Properties predicted by machine learning for materials that may not exist (not simulated directly).

Q: What does ML-DFT (r2SCAN) give for Zr2Ga2Hf (C2/m)?
A: The imaginary part of the dielectric constant due to interband transitions at 1 eV is 30.